These calculated values have been blurred a little, so none is exact

[approximate HSE06] β-Ga2O3 (C2/m), nearest-neighbour configuration of Be at a site normally held by Ga and a single Li atom replacing Ga: binding energy (attraction positive) for Be_Ga(-1) + Li_Ga(-2) → Be_Ga–Li_Ga(-3) = -0.08 eV
[approximate HSE06] C-type Y2O3, Ca on Y's site next to Hf on Y's site: binding energy with the Fermi level at mid-gap = 0.33 eV